Within ML-r²SCAN, a neutral vacant N site (Va_N) in monoclinic LuSc₃N₄ (P2/c) (N-rich chemical potentials) is found to have a ΔEf of 3.03 eV.
Within ML-r²SCAN, triclinic Pb₃Ni₇ (P-1) is found to have a Drude plasma energy ħΩ_p of 2.90 eV.
A neutral vacant As site (Va_As) in triclinic RbAlZn₄GaAsP₄ (P-1) (As-rich chemical potentials) was studied in ML-r²SCAN, where its ΔEf equals 2.92 eV.
the interface of Si₁₋ₓSnₓ (x = 0.0625) with Ge grown on Si₀.₉₀₆₂₅Sn₀.₀₉₃₇₅(001) was studied in ML-HSE06+SOC (remark: this method failed a lab check), where its conduction band offset (Ge relative to Si₀.₉₃₇₅Sn₀.₀₆₂₅) equals 0.53 eV.